Formula; Space group; System; Method; Remark; Result
Tl(HF)2(AsF6)F2; P21/c; -; ML-r2SCAN+rVV10; -; mean electron effective mass 0.92 m_e
ZnN2H; P3m1; -; ML-r2SCAN+rVV10; -; bulk modulus 68 GPa
Bi₃B₅O₁₂; Pnma, No. 62; -; ML-r2SCAN, without spin-orbit coupling, over all directions; -; mean electron effective mass 1.70 m_e
SrAu₃In₃; Pmmn, No. 59; -; ML-r²SCAN; -; mean linear thermal expansion at 300 K 18.2 ppm/K
AgMgGaCl6; P-31c; -; ML-r²SCAN; -; hole mass 2.65 m_e
monolayer h-BN on Ta(110); -; -; ML-r2SCAN+rVV10 with HSE06 band edges; this method failed a lab check; electron barrier 3.16 eV
V₂SiO₆; C2/c, No. 15; -; ML-r2SCAN+U; -; mean electron effective mass 4.4 m_e
hexagonal La(0001) deposited on zircon-type TaBO₄(100); -; -; ML-r2SCAN+rVV10; this method failed a lab check; work of separation 2.09 J/m²
Au host with Sn solute at T = 550 K; -; -; ML-r²SCAN; -; free energy of segregation to grain boundaries -0.34 eV
tetragonal CoPt(100) deposited on pyrochlore La₂Zr₂O₇(110); -; -; ML-r2SCAN+rVV10; this method failed a lab check; work of separation 1.22 J/m²
amorphous In45Zn43Sb12 oxide; -; -; ML-r²SCAN; a learned potential made the glass; static dielectric constant 15.1
La3PuMg2N4; C2/c; -; ML-r²SCAN; -; shear modulus 52 GPa
Ho3Pt2Se9; Immm; Se and Pt on each other's sites, charge: 0; ML-r²SCAN; -; energy to exchange two nearby atoms 1.73 eV
amorphous (B₂O₃)₀.₃₂₄(SiO₂)₀.₆₄₉(Y₂O₃)₀.₀₂₇; -; -; ML-r2SCAN+rVV10; a learned potential made the glass; formation energy -2.81 eV/atom
C7H8N2O8; P-1; (1-12) surface, from the bulk band edges; ML-HSE; -; ionization energy 7.42 eV
GaSb₀.₄₃₇₅As₀.₅₆₂₅/Hg₀.₆₈₇₅Cd₀.₁₂₅Mg₀.₁₈₇₅Te interface, coherently strained to (001)-oriented In₀.₃₁₂₅Ga₀.₆₈₇₅Sb; -; -; ML-HSE06 + spin-orbit coupling; this method failed a lab check; electron barrier from the first layer into the second 0.10 eV
ordered AlSb₀.₈P₀.₂; I4̄, No. 82; -; ML-r2SCAN+rVV10; -; formation energy -0.32 eV/atom
C10H14O4; C2; -; ML-r²SCAN; -; electronic permittivity by r2SCAN 2.56
MgInAlF₆; P312, No. 149; -; ML-r²SCAN; -; hole mass 1.68 m_e
PbZr0.5Sn0.5O3/Ba0.5Pb0.5SnO3 on LaSc0.5In0.5O3(001); -; -; an ML model of a dielectric-dependent hybrid + spin-orbit coupling; this method failed a lab check; electron barrier from the first layer into the second -1.09 eV
In0.3125Ga0.6875As/In0.6875Al0.3125As on In0.5Al0.5As(001); -; -; ML-HSE06 + spin-orbit coupling; this method failed a lab check; hole barrier from the first layer into the second 0.17 eV
monolayer BiOBr on Au(110); -; -; ML-r2SCAN+rVV10; -; unrelaxed work of separation 0.45 J/m²
TaSi₂(101̄1) covered by Rh(111); -; -; ML-r2SCAN+rVV10; this method failed a lab check; work of separation 4.79 J/m²
TlHgSbSe₃; P2₁/c, No. 14; -; ML-r2SCAN+rVV10; -; predicted band gap 1.18 eV
amorphous In₂O₃–Ga₂O₃–ZnO (34.7 mol% In₂O₃, 26.6 mol% Ga₂O₃, 38.7 mol% ZnO); -; -; ML-r2SCAN+rVV10; a learned potential made the glass; Young's modulus 105 GPa
Fe2PtO6; Pnnm; (010) surface; ML-r²SCAN; -; adsorption energy of CO by r2SCAN -0.93 eV
RbNaAgP; P2₁/m, No. 11; -; ML-r2SCAN+rVV10; -; predicted band gap 1.16 eV
Na₃SiTe₃; P2₁/c, No. 14; -; ML-r²SCAN; -; static dielectric constant 11.3
Os₃Au₃SeBr₁₉Cl₃; Cm, No. 8; -; ML-HSE; -; predicted band gap 0.97 eV
ordered Cd₀.₅Hg₀.₅PtF₆; I4̄c2, No. 120; -; ML-r²SCAN; without LO-TO splitting; highest zone-center phonon frequency 630 cm-1
Mg₂TaWO₆; R3, No. 146; -; ML-r²SCAN; -; mean electron effective mass 3.5 m_e
amorphous Al2Te91Se7; -; -; ML-r2SCAN with HSE06's shift; "a learned potential made the glass; this method failed a lab check"; predicted Tauc gap 0.50 eV